Rough figures, taken from calculations and perturbed at random.

As for Zr5Te4(110) deposited on PtS(110) (remark: this method failed a lab check: a barrier's change between two metals on one substrate), the barrier height Φ_Bp with approximate r²SCAN+rVV10 with HSE06 band edges comes out at about 0.85 eV.
The approximate r²SCAN+rVV10 with HSE06 band edges value of the barrier height Φ_Bp for TaB2(10-12) deposited on GaSe(0001) [P63/mmc] (remark: this method failed a lab check: a barrier's change between two metals on one substrate) is about 0.9 eV.
The table lists the approximate r²SCAN with HSE06 band edges barrier height Φ_Bp for GaN(000-1) contacted by Cr3Si (remark: this method failed its lab check) as 1.81 eV.
At the approximate r²SCAN+rVV10 with HSE06 band edges level, the barrier height Φ_Bp for Fm-3m TaN(100) on R-3m Ba3V2O8(01-12) (remark: this method failed a lab check: a barrier's change between two metals on one substrate) is 4.80 eV.
At the approximate r²SCAN with HSE06 band edges level, the barrier height Φ_Bp for Ga2AsP(110) contacted by Bi (remark: this method failed a lab check: a barrier's change between two contacts on one III–V crystal; this method failed a lab check: a barrier's change between two nitrides or other such compounds on Si or Ge) is about 1.0 eV.
This section concerns AlGaN2(000-1) contacted by Nb3Sn (remark: this method failed its lab check), whose barrier height Φ_Bp in approximate r²SCAN with HSE06 band edges is about 2.93 eV.
This section concerns Pnma CoB(001) on P63mc BeO(10-10) (remark: this method failed a lab check: a barrier's change between two metals on one substrate), whose barrier height Φ_Bp in approximate r²SCAN+rVV10 with HSE06 band edges is about 4.41 eV.
We consider 6H-SiC(0001) contacted by Ti2N (remark: this method failed its lab check), for which the approximate r²SCAN with HSE06 band edges barrier height Φ_Bp is about 1.78 eV.
Question: For InGaP2(110) contacted by ErPt3 (remark: this method failed its lab check; 4f levels left out), what is the barrier height Φ_Bp in approximate r²SCAN with HSE06 band edges? Answer: about 0.40 eV.
For a system consisting of P-3m1 SiTe2(0001) on R-3c AlF3(10-11) (remark: this method failed a lab check: a barrier's change between two metals on one substrate), the approximate r²SCAN+rVV10 with HSE06 band edges barrier height Φ_Bp is about 8.5 eV.
For a-Al0.5In0.5O1.29N0.14/GaN (remark: a learned potential made the glass), approximate r²SCAN with hybrid band edges gives the valence-band offset (semiconductor minus the insulator) as about 1.0 eV.
For amorphous La0.7Ga0.3O1.5 on GaAs (remark: a learned potential made the glass; this method failed its lab check), approximate r²SCAN with hybrid band edges gives the valence-band offset (semiconductor minus the insulator) as 3.15 eV.
Going by approximate r²SCAN+rVV10 with HSE06 band edges, the barrier height Φ_Bp for Im-3m Fe(110) on R-3c InBO3(10-11) (remark: this method failed a lab check: a barrier's change between two metals on one substrate) should be 3.71 eV.
The approximate r²SCAN+rVV10 with HSE06 band edges result for the barrier height Φ_Bp of Pm-3m NiAl(110) on P63/mmc WS2(0001) (remark: this method failed a lab check: a barrier's change between two metals on one substrate) is 0.98 eV.
Approximate r²SCAN+rVV10 with HSE06 band edges | PtCoO2(0001) deposited on InGaN2(010) [wurtzite (10-10)] (remark: this method failed a lab check: a barrier's change between two metals on one substrate) | barrier height Φ_Bp | about 0.9 eV
The approximate r²SCAN+rVV10 with HSE06 band edges number for the barrier height Φ_Bp of RuAl(110) deposited on Te2O5(001) (remark: this method failed a lab check: a barrier's change between two metals on one substrate) is about 2.7 eV.
The approximate r²SCAN with HSE06 band edges prediction for the barrier height Φ_Bp of Ge(110) contacted by Sc is 0.7 eV.
Within the approximate r²SCAN with HSE06 band edges approximation, the barrier height Φ_Bp for BaMg on amorphous HfSiO4 (remark: a learned potential made the glass; doubtful) takes the value about 5.31 eV.
